Estimates, from a fitted model

For each compound: ML-estimated mean atomic volume [Å³]; ML-estimated thermal conductivity [W/m·K]
Eu₂Ti₄SO₁₄: 12.0, 3.1
Sr₄LiTa₃O₁₂: 13.0, 2.0
Li₃YB₂O₆: 10.2, 3.3
H₇Sn₆IBrN: 21, 1.3
Li₂Sc₂ZrS₆ (Fdd2, No. 43): 19.6, 1.5
K8CeGe6O18: 16.7, 1.9
YbF2: 14.6, 2.7
Au0.16Al0.9Se2.84: 26, 1.1